- Y₂SnSi (P2₁/m, #11): ML-DFT (r2SCAN) R at λ = 633 nm 41 %
- Y₄CoIn₃ (P4/mmm, #123): ML-DFT (r2SCAN) R at λ = 633 nm 51 %
- Mn₂CuGa (P4/mmm, #123): ML-DFT (r2SCAN) R at λ = 633 nm 54 %
- Ti₂PdZn₃ (Fmmm, #69): ML-DFT (r2SCAN) R at λ = 633 nm 61 %
- Y₂Sr₃Ga (Fmmm, #69): ML-DFT (r2SCAN) R at λ = 633 nm 58 %
- Sc₄RuMg₃ (Pmm2, #25): ML-DFT (r2SCAN) R at λ = 633 nm 55 %
- BaYIrTe₃ (P2₁/c, #14): ML-r2SCAN+rVV10 R at λ = 633 nm 34 %
- Pd4Be4Sn (I4/mmm): ML-DFT (r2SCAN) R at λ = 633 nm 64 %
- BaRh₂Ca₃ (Cmcm, #63): ML-DFT (r2SCAN) R at λ = 633 nm 51 %
- La₄Co₃Mo₂Pd₁₁ (R-3, #148): ML-DFT (r2SCAN) R at λ = 633 nm 55 %
- Ga₂Cu₃Pd₄Au₁₅ (I2₁2₁2₁, #24): ML-DFT (r2SCAN) R at λ = 633 nm 65 %
- Al₃InCu₆SiPt₂ (P4/mbm, #127): ML-DFT (r2SCAN) R at λ = 633 nm 62 %
- Ti8FeNi3 (P4/mmm): ML-DFT (r2SCAN) R at λ = 633 nm 60 %
- HfTeS (Ibam, #72): ML-r2SCAN+rVV10 R at λ = 633 nm 43 %
- Sc₆Ir₃Ru₉Au₂ (Immm, #71): ML-DFT (r2SCAN) R at λ = 633 nm 62 %
- CoZrO₂ (P-3m1, #164): ML-DFT (r2SCAN) R at λ = 633 nm 36 %
- VPdCoIr (Pmmm, #47): ML-DFT (r2SCAN) R at λ = 633 nm 67 %
- MoRhAl₂ (P4/mmm, #123): ML-DFT (r2SCAN) R at λ = 633 nm 54 %
- Zr₄LiAcTe₂ (P2, #3): ML-DFT (r2SCAN) R at λ = 633 nm 49 %
- Sr₂Pt₆BiAs (R-3m, #166): ML-DFT (r2SCAN) R at λ = 633 nm 52 %
- VNi3Zn2 (I4/mcm): ML-DFT (r2SCAN) R at λ = 633 nm 61 %
- Br₂ZrTiIr₂ (Ibam, #72): ML-DFT (r2SCAN) R at λ = 633 nm 39 %
- Ag8PdBi2 (C2/m): ML-DFT (r2SCAN) R at λ = 633 nm 68 %
- AgSbSe₂ (silver antimony diselenide) (I4₁/amd, #141): ML-r2SCAN+rVV10 R at λ = 633 nm 58 %
- Ba₃CaPd₃Si₂₀ (Ibam, #72): ML-DFT (r2SCAN) R at λ = 633 nm 48 %
- Sc₁₈Zn₁₀Pd₅Au₃ (R3m, #160): ML-DFT (r2SCAN) R at λ = 633 nm 50 %
- Zr₂WSe₂S₄ (P6₃/mmc, #194): ML-r2SCAN+rVV10 R at λ = 633 nm 30 %
- Pr₃Sn₁₆Te₁₄ (P-3, #147): ML-r2SCAN+rVV10 R at λ = 633 nm 53 %
- HfMoSn (Imma, #74): ML-DFT (r2SCAN) R at λ = 633 nm 53 %
- Sc₄GaSn (P4/mcc, #124): ML-DFT (r2SCAN) R at λ = 633 nm 49 %
- Ti2TaC2 (R-3m): ML-DFT (r2SCAN) R at λ = 633 nm 50 %
- Sr₂Pd₄GaSb₃ (P-4m2, #115): ML-DFT (r2SCAN) R at λ = 633 nm 64 %